crystal	symmetry	functional	spin splitting of the valence band [meV]
Cs₅BiW₄O₁₆	C2/c	ML-r2SCAN + SOC	0.00
C₁₈H₁₇IN₂O₂	P2₁	ML-r2SCAN + SOC	2.30
C₁₉F₁₈O	C2	ML-r2SCAN + SOC	0.00
C12H8O4Pb	C2/c	ML-r2SCAN + SOC	0.00
Cs₂InF₅	Pnma	ML-r2SCAN + SOC	0.00
LiBaBiS3	P21/c	ML-r2SCAN + SOC	0.00
BaHfGeO₅	C2/c	ML-r2SCAN + SOC	0.00
Rb2AgCl3	C2/c	ML-r2SCAN + SOC	0.00
RbScP₂S₆	Fdd2	ML-r2SCAN + SOC	2.48
Sb₂La₄Se₉	P3̄c1	ML-r2SCAN + SOC	0.00
Be₂Br₃F	Cm	ML-r2SCAN + SOC	8.23
Rb₆Ca₅Mn₄Re₆N₂₂	C2/m	ML-r2SCAN + SOC	0.00
K₃Li(SeO₄)₂	P3̄m1	ML-r2SCAN + SOC	0.00
Sr₃ZnSb₂O₉	P3̄m1	ML-r2SCAN + SOC	0.00
Na3ZnBr5	I4/mcm	ML-r2SCAN + SOC	0.00
Zn₃Sb₈S₁₅	C2/c	ML-r2SCAN + SOC	0.00